Properties predicted by machine learning for real and hypothetical materials (not first-principles results)

Q: What does ML-DD-RSH-CAM give for the point defect Al_Rb in rubidium aluminate [#166] (remark: further charges may be stable)?
A: The acceptor ionization energy (0/-1) is 5.7 eV.

Q: What does ML-r2SCAN with HSE06 band edges give for the point defect Li_Ca in CaZnO₂ [#26] (remark: further charges may be stable)?
A: The acceptor ionization energy (0/-1) is 1.0 eV.

Task: estimate the ML-r2SCAN with HSE06 band edges result for S on Ge's site in MgGeS3 [C2/m] (remark: further charges may be stable).
Answer: acceptor ionization energy (0/-1) 1.8 eV

Q: What does ML-r2SCAN with HSE06 band edges give for the point defect Sc_Ca in eringaite (calcium scandium silicate) (remark: further charges may be stable)?
A: The acceptor ionization energy (0/-1) is 6.3 eV.

Task: estimate the ML-r2SCAN with HSE06 band edges result for V on Sc's site in ScAlGeO5 [Pbam] (remark: further charges may be stable).
Answer: acceptor ionization energy (0/-1) 4.5 eV

Q: What does ML-r2SCAN with HSE06 band edges give for a vanadium-on-magnesium substitution in calcium magnesium silicide [#62] (remark: further charges may be stable)?
A: The acceptor ionization energy (0/-1) is 0.2 eV.

Q: What does ML-DD-RSH-CAM give for the point defect V_N in C₉H₇NO₄Cd [#15] (remark: further charges may be stable)?
A: The acceptor ionization energy (0/-1) is 4.1 eV.

Task: estimate the ML-r2SCAN+rVV10 with HSE06 band edges result for N vacancy in C4H7ClN2Li2O4S [Imma] (remark: further charges may be stable).
Answer: acceptor ionization energy (0/-1) 2.9 eV

Task: estimate the ML-HSE06 hybrid DFT result for the point defect V_W in NaCuWO₄ [#22] (remark: further charges may be stable).
Answer: acceptor ionization energy (0/-1) 0.9 eV

Task: estimate the ML-DD-RSH-CAM result for the point defect Ge_Se in selenium disulphide [#15] (remark: further charges may be stable).
Answer: acceptor ionization energy (0/-1) 1.7 eV

Task: estimate the ML-r2SCAN with HSE06 band edges result for the point defect Be_B in Ba₂Mg(BO₃)₂ [#166] (remark: further charges may be stable).
Answer: acceptor ionization energy (0/-1) 1.2 eV

Task: estimate the ML-r2SCAN+rVV10 with HSE06 band edges result for the point defect Se_Cu in ErCuSe₂ [#156] (remark: further charges may be stable; 4f levels left out).
Answer: acceptor ionization energy (0/-1) 0.6 eV

Q: What does ML-DD-RSH-CAM give for Mg on In's site in Ag2InAlTe4 [I-4] (remark: further charges may be stable)?
A: The acceptor ionization energy (0/-1) is 0.0 eV.

Task: estimate the ML-HSE06 hybrid DFT result for the point defect Li_Cd in CaCdSn₂S₄ [#10] (remark: further charges may be stable).
Answer: acceptor ionization energy (0/-1) 0.0 eV

Task: estimate the ML-HSE06 hybrid DFT result for the point defect Ca_Na in RbNaNiP₂ [#63] (remark: further charges may be stable).
Answer: acceptor ionization energy (0/-1) 1.6 eV

Q: What does ML-r2SCAN with HSE06 band edges give for the point defect At_Sr in SrCuAtO₆ [#149] (remark: further charges may be stable)?
A: The acceptor ionization energy (0/-1) is 2.1 eV.